Calculated results with some random noise added

We ran approximate r2SCAN on S migration by the interstitial mechanism in SiO2 (P3221) (α-quartz, charge -2) and found that its migration barrier along [0 0 1] is 0.42 eV.
When oxygen-vacancy-assisted migration of oxygen-site sulfur in corundum alumina (R-3c, no. 167) (charge state 0) is calculated with approximate r2SCAN (remark: At the highest saddle the closed shell isn't the lowest electronic state), the migration energy in the (0 0 1) plane is 4.76 eV.
When Al migration by the vacancy mechanism in Si (Fd-3m) (diamond-cubic, on Si's site, paired with a vacancy of Si, charge 0, unpaired electrons: 1) is calculated with approximate HSE06, the E_mig for 3D diffusion is 1.72 eV.
We ran approximate r2SCAN on F migration by the interstitial mechanism in In2O3 (Ia-3) (bixbyite, charge -1) and found that its E_mig for 3D diffusion is 1.65 eV.
We ran approximate r2SCAN on Zr_{i} diffusion in 3C-silicon carbide (F-43m, no. 216) (charge state +4) (remark: In r2SCAN a form with the displaced host atom further from the guest, or the host further rearranged, lies up to 0.5 eV below the lowest compact form) and found that its E_mig for 3D diffusion is 2.71 eV.
We ran approximate r2SCAN on O_{i} diffusion in β-silicon nitride (P63/m, no. 176) (charge state 0) and found that its migration barrier along [0 0 1] is 1.05 eV.
We ran approximate r2SCAN on germanium-vacancy-assisted migration of germanium-site aluminum in rutile germanium dioxide (P42/mnm, no. 136) (charge state -5) (remark: The guest and the vacancy have formal charges of one sign, so they may repel, and be kept together only by the definition) and found that its migration barrier along [1 -1 0] is 2.9 eV.
When Ru_{i} diffusion in GaSb (gallium antimonide) (charge state 0, unpaired electrons: 2) is calculated with approximate r2SCAN (remark: The search reached its limit of time before it had tried every likely hop, so a lower path is likelier than usual), the E_mig for 3D diffusion is 0.35 eV.
We ran approximate r2SCAN on Pd migration by the interstitial mechanism in Si2N2O (Cmc21) (orthorhombic, charge +1, unpaired electrons: 1) and found that its migration barrier along [0 0 1] is 0.49 eV.
When O_{i} diffusion in zinc-blende ZnS (F-43m, no. 216) (charge state 0) is calculated with approximate r2SCAN, the E_mig for 3D diffusion is 1.36 eV.
We ran approximate r2SCAN on interstitial vanadium diffusion in polar orthorhombic hafnium oxide (Pca21, no. 29) (charge state +2, unpaired electrons: 3) (remark: r2SCAN's barrier changed by +0.32 eV from the smaller supercell to the larger, so it may not be converged in the cell's size) and found that its migration barrier along [0 0 1] is 2.55 eV.
When Co_{i} diffusion in zinc-blende boron nitride (F-43m, no. 216) (charge state 0, unpaired electrons: 1) is calculated with approximate r2SCAN, the E_mig for 3D diffusion is 1.25 eV.
When Zr_{i} diffusion in rhombohedral lithium tantalate (R3c, no. 161) (charge state +4) is calculated with approximate r2SCAN (remark: The r2SCAN search in the smaller supercell gave a path whose top lies 0.2 eV above this path's highest saddle in that same cell; In r2SCAN the search met a form with two or more host atoms on other elements' sites, 1.7 eV under the path's top), the E_mig for 3D diffusion is 4.38 eV.
When Sb_{i} diffusion in rhombohedral lanthanum aluminate (R-3c, no. 167) (charge state +3) is calculated with approximate r2SCAN, the E_mig for 3D diffusion is 1.75 eV.
We ran approximate r2SCAN on Co_{i} diffusion in bixbyite yttrium oxide (Ia-3, no. 206) (charge state +1, unpaired electrons: 2) and found that its E_mig for 3D diffusion is 1.09 eV.